Machine-learning estimates, not calculations

compound, space group, system, theory, remark, ε(+1/0) − Ev [eV]
alpha-quartz silica, P3_221, defect pair of a phosphorus-on-silicon substitution and a beryllium-on-silicon substitution, ML-predicted HSE06, shallow levels aren't counted, 1.08